Surrogate-model predictions.

amorphous SiO2/HfO2 with a mixed-oxide dipole layer (50% In, 50% V, 10.9×10¹⁴ cations/cm²) | ML-r2SCAN (remark: a learned potential made the glass; this method failed a lab check; the HfO2 is largely crystalline) | ΔVt -0.144 V
glassy K0.9Si0.1O0.65 | ML-r2SCAN (remark: a learned potential made the glass) | low-frequency dielectric constant 9.9
Ge2Ru2Ti (I4/mmm) | ML-r2SCAN (remark: without LO-TO splitting) | maximum zone-center phonon frequency (no LO-TO splitting) 309 cm⁻¹
BiPd4Sb3 (I4/m) | ML-r²SCAN+rVV10 | bulk modulus B_0 112 GPa